Estimates for ideal, clean interfaces

Task: estimate the surrogate r2SCAN+rVV10 result for Pm-3m ZrRh3(111) on R-3m MgB9N(0001) (remark: this method failed a lab check: work of separation).
Answer: work of separation per unit area 5.42 J/m²

Task: estimate the surrogate r2SCAN+rVV10 result for Pm-3m LaCd(100) on I4/mcm CuAl2(101).
Answer: work of separation per unit area 2.47 J/m²

Q: What does surrogate r2SCAN+rVV10 give for a cubic Nb3Pt(100)/cubic Nb3Al2C(100) junction?
A: The work of separation per unit area is 4.92 J/m².

Q: What does surrogate r2SCAN+rVV10 give for CoSi(001) with a Li(110) overlayer (remark: this method has passed no lab check, and failed one on pairs that react)?
A: The interface separation energy is 2.26 J/m².

Q: What does surrogate r2SCAN+rVV10 give for a tetragonal CuAl2(110)/hexagonal LiPd(10-11) junction?
A: The work of separation per unit area is 2.67 J/m².

Task: estimate the surrogate r2SCAN+rVV10 result for Pnma Ni3B(001) on Pmmn Cu3Al(100).
Answer: work of separation per unit area 3.91 J/m²

Task: estimate the surrogate r2SCAN+rVV10 result for Fd-3m LaMg2(110) on R-3m Y2C(0001).
Answer: work of separation per unit area 1.65 J/m²

Q: What does surrogate r2SCAN+rVV10 give for an orthorhombic V2B3(010)/hexagonal InN(11-20) junction (remark: this method failed a lab check: work of separation)?
A: The work of separation per unit area is 3.06 J/m².

Q: What does surrogate r2SCAN+rVV10 give for a tetragonal Ir3Si(001)/orthorhombic LiC(011) junction (remark: this method failed a lab check: work of separation)?
A: The work of separation per unit area is 2.59 J/m².

Q: What does surrogate r2SCAN+rVV10 give for Mo-terminated Mo3Si(110) with a CuZn(110) overlayer (remark: this method has passed no lab check, and failed one on pairs that react)?
A: The interface separation energy is 4.1 J/m².

Q: What does surrogate r2SCAN+rVV10 give for a bcc Cs(110)/orthorhombic Ti3B4(001) junction?
A: The work of separation per unit area is 0.37 J/m².

Q: What does surrogate r2SCAN+rVV10 give for an orthorhombic YGe3(010)/monoclinic NdS2(010) junction (remark: this method failed a lab check: work of separation)?
A: The work of separation per unit area is 1.98 J/m².